Ba2Te4Mg3Au (space group P-4m2, No. 115) by ML-r2SCAN → spectral reflectance R(λ) at 650 nm 20.2 %
Ca3MgGe7 (space group C2/m, No. 12) by ML-r2SCAN → spectral reflectance R(λ) at 650 nm 49.5 %
Ti7V2TlSnC8 (space group P3m1, No. 156) by ML-r2SCAN → spectral reflectance R(λ) at 650 nm 51.4 %
Ba3La2Sc15In10Ag10 (space group Amm2, No. 38) by ML-r2SCAN → spectral reflectance R(λ) at 650 nm 54.2 %
MgPdZn2Si (space group Cmcm) by ML-r2SCAN → spectral reflectance R(λ) at 650 nm 61.8 %
Sr2Pt3Co4Si (space group P-4m2) by ML-r2SCAN → spectral reflectance R(λ) at 650 nm 58.6 %
ScYGa2 (space group P4/mmm, No. 123) by ML-r2SCAN → spectral reflectance R(λ) at 650 nm 60.2 %
HoTmAl4Zn5In2 (space group P4, No. 75) by ML-r2SCAN → spectral reflectance R(λ) at 650 nm 67.8 %
Ba2SrCa (space group F-43m) by ML-r2SCAN → spectral reflectance R(λ) at 650 nm 66.1 %
La2MgIr3Ge4 (space group P-4m2, No. 115) by ML-r2SCAN → spectral reflectance R(λ) at 650 nm 51.6 %
SrY14Al12Ga7Co2 (space group Pm) by ML-r2SCAN → spectral reflectance R(λ) at 650 nm 54.5 %
Zr5NbC6 (space group P6/mmm, No. 191) by ML-r2SCAN → spectral reflectance R(λ) at 650 nm 44.4 %